Output of a DFT surrogate for known or invented materials (not first-principles results):

Calculations on amorphous Ti0.9Be0.1O1.9 on GaN with ML-r2SCAN with hybrid band edges (remark: a learned potential made the glass; this method failed a lab check) yield an electron barrier of 0.61 eV.

Calculations on the amorphous Ga0.9Mg0.1O1.45/InGaAs2 heterojunction with ML-r2SCAN with hybrid band edges (remark: a learned potential made the glass; this method failed a lab check) yield an electron barrier of 0.82 eV.